formula & method & remark & reversible work per unit area to separate the interface into two free surfaces [J/m²] \\
\hline
Cr(110) on a B-ended aluminium diboride-type VB2(0001) substrate & ML-r²SCAN+rVV10 & this method failed a lab check & 5.18 \\
AgMg(110) on a Pb-ended tetragonal perovskite-type PbTiO3(100) substrate & ML-r²SCAN+rVV10 & this method failed a lab check & 0.74 \\
Pb(111) on a CoO-ended delafossite-type PtCoO2(01−11) substrate & ML-r²SCAN+rVV10 & this method failed a lab check & 1.64 \\
Ru(0001) on MgO(001) (rock salt structure) & ML-r²SCAN+rVV10 & this method failed a lab check & 0.88 \\
Sb(0001) on LaInO3(100) (orthorhombic perovskite structure) & ML-r²SCAN+rVV10 & this method failed a lab check & 0.54 \\
CuAu(101) on Sc2Si2O7(110) (thortveitite structure) & ML-r²SCAN+rVV10 & this method failed a lab check & 0.67 \\
Li(110) on a Hf-ended aluminium diboride-type HfB2(0001) substrate & ML-r²SCAN+rVV10 & this method failed a lab check & 2.15 \\
Ni(111) on a FeB-type TiSi(001) substrate & ML-r²SCAN+rVV10 & this method failed a lab check & 4.03 \\